Mg<sub>5</sub>Ag<sub>3</sub> in I4/mcm, tetragonal by ML-DFT-r2SCAN => atomization energy per atom 2.30 eV per atom
NpCo<sub>4</sub>Pt in F-43m, cubic by ML-DFT-r2SCAN => energy of the lowest non-ferromagnetic order relative to the ferromagnetic state -58 meV per magnetic atom
HgGa4As4S in R3m by ML-DFT-r2SCAN => density of states effective mass of holes 1.23 m_0
Sc<sub>2</sub>Ni<sub>2</sub>Bi in P4/mbm, tetragonal by ML-DFT-r2SCAN => interband part of Im ε(ω) at a photon energy of 5 eV 7.92